Output of a DFT surrogate for possibly hypothetical materials

We ran ML-hybrid DFT (HSE06) on the (40-1) surface of GaNbO4 [C2/m] (from the bulk band edges) and found that its ionization energy is 8.3 eV.
We ran ML-hybrid DFT (HSE06) on the (10-10) surface plane of SnAgLa3S7 [P6_3] (from the bulk band edges) and found that its ionization energy is 6.1 eV.